| crystal | space group | case | method | remark | result |
|---|---|---|---|---|---|
| Cs2Au2Sn | Fdd2 | - | ML-DFT (r2SCAN) | - | bulk modulus 18.0 GPa |
| Cd2InSbTe2 | #44 | - | ML-r²SCAN+rVV10 | - | hole mass 0.41 m_e |
| Ag2B2Se3S | #2 | - | ML-r²SCAN+rVV10 | - | shear modulus 18.6 GPa |
| Ir5TlP | #123 | (112) facet | ML-DFT (r2SCAN) | - | work function 4.89 eV |
| V6Cd3Pt3Rh4 | #160 | - | ML-DFT (r2SCAN) | - | plasma frequency 2.03 eV |
| Nb4N5 (100) [I4/m] on top of YScO3 (001) [Pnma] | - | - | ML-r²SCAN+rVV10 with HSE06 band edges | this method failed a lab check | electron barrier 2.60 eV |
| Mo (110) [Im-3m] on top of NaO (10-10) [P-62m] | - | - | ML-r²SCAN+rVV10 with HSE06 band edges | this method failed a lab check | electron barrier 1.35 eV |
| EuCaFeTaO6 | #4 | (001) facet | ML-DFT (r2SCAN) | - | surface energy 1.12 J/m2 |
| ScIn7Ga16N24 | #6 | (010) facet | ML-DFT (r2SCAN) | - | surface energy 1.68 J/m2 |
| amorphous Hf–Ta–Te–O (11.9 at.% Hf, 11.9 at.% Ta, 7.5 at.% Te and 68.7 at.% O) | - | - | ML-DFT (r2SCAN) | a learned potential made the glass | static dielectric constant 17.8 |
| interface of AlxGa1−xAs (x = 0.4375) with AlAs1−xSbx (x = 0.5) on a (001) InP substrate | - | - | ML-HSE06 + SOC | this method failed a lab check | electron barrier from the first layer into the second 0.25 eV |
| SrEu2Zn | #123 | (102) facet | ML-r²SCAN+rVV10 | - | work function 2.86 eV |
| Ca | #194 | Y as a dilute alloying solute | ML-DFT (r2SCAN) | - | heat of solution from its element 0.56 eV |
| SrLa2Se4 | Fd-3m | - | ML-r²SCAN+rVV10 | - | energy of formation -2.21 eV/atom |
| amorphous Zr77Zn15La8 oxide | - | - | ML-DFT (r2SCAN) | a learned potential made the glass | static dielectric constant 23.4 |
| amorphous SbBSe (atomic ratio Sb:B:Se = 16:38:46) | - | - | ML-r²SCAN+rVV10 | a learned potential made the glass | formation energy -0.17 eV/atom |